Surrogate-model predictions

At the ML-predicted r2SCAN+rVV10 level, P4/mmm CuAu(001) on P63/mmc Ti3Al(0001) shows a work of separation W_sep of 3.75 J/m2.

At the ML-predicted r2SCAN+rVV10 level, the ZrRh3(110)/praseodymium nitride (100) interface (remark: this method failed a lab check: work of separation) shows a work of separation W_sep of 2.68 J/m2.

At the ML-predicted r2SCAN+rVV10 level, the zirconium nitride (100)/YPt2(110) interface shows a work of separation W_sep of 2.32 J/m2.

According to ML-predicted r2SCAN+rVV10, the zirconium(0001)/YGe(010) interface has a work of separation W_sep of 3.2 J/m2.